Task: estimate the ML-r²SCAN result for amorphous Fe72Zr21Si3P4 (remark: a learned potential made the glass; the modulus is about 15% above a fully relaxed glass's).
Answer: elastic modulus 122 GPa

Task: estimate the ML-r2SCAN+rVV10 result for amorphous C64Ge21N15 at 3.260 g/cm³ (remark: a learned potential made the glass).
Answer: elastic modulus 445 GPa

Task: estimate the ML-r2SCAN+rVV10 result for amorphous Sb45Te26Se15Ge14 (remark: a learned potential made the glass).
Answer: elastic modulus 25.6 GPa

Q: What does ML-r2SCAN+rVV10 give for amorphous Al2O3-SiO2 (molar ratio 52.7:47.3) (remark: a learned potential made the glass)?
A: The elastic modulus is 120 GPa.

Task: estimate the ML-r2SCAN+rVV10 result for amorphous Te52Ta26Ge22 (remark: a learned potential made the glass).
Answer: elastic modulus 36.8 GPa

Q: What does ML-r2SCAN+rVV10 give for amorphous Al0.41Ge0.38B0.21O1.4N0.19 (remark: a learned potential made the glass)?
A: The elastic modulus is 96 GPa.

Task: estimate the ML-r2SCAN+rVV10 result for amorphous Zn45W33Si22 oxide (remark: a learned potential made the glass).
Answer: elastic modulus 53 GPa

Q: What does ML-r2SCAN+rVV10 give for amorphous Nb2O5-PbO (molar ratio 46:54) (remark: a learned potential made the glass)?
A: The elastic modulus is 46.7 GPa.

Q: What does ML-r2SCAN+rVV10 give for amorphous HfO2-doped SiO2 (9 mol% HfO2) (remark: a learned potential made the glass)?
A: The elastic modulus is 69 GPa.

Task: estimate the ML-r2SCAN+rVV10 result for amorphous WO3-HfO2 (molar ratio 54:46) (remark: a learned potential made the glass).
Answer: elastic modulus 59 GPa

Task: estimate the ML-r2SCAN+rVV10 result for amorphous Ti59Si39Ni2 oxynitride with 31% N (remark: a learned potential made the glass).
Answer: elastic modulus 132 GPa

Q: What does ML-r2SCAN+rVV10 give for amorphous Ta32Zr27Ni24La17 oxide (remark: a learned potential made the glass)?
A: The elastic modulus is 106 GPa.

Q: What does ML-r2SCAN+rVV10 give for amorphous Sn0.44Zn0.29In0.27O1.575 (remark: a learned potential made the glass)?
A: The elastic modulus is 115 GPa.

Q: What does ML-r2SCAN+rVV10 give for amorphous Si0.37Al0.33Zr0.3O1.29N0.36 (remark: a learned potential made the glass)?
A: The elastic modulus is 131 GPa.

Q: What does ML-r2SCAN+rVV10 give for amorphous B74Si26 (2.008 g/cm3) (remark: a learned potential made the glass)?
A: The elastic modulus is 153 GPa.

Q: What does ML-r2SCAN+rVV10 give for amorphous P2O5-Al2O3 (molar ratio 62:38) (remark: a learned potential made the glass)?
A: The elastic modulus is 63 GPa.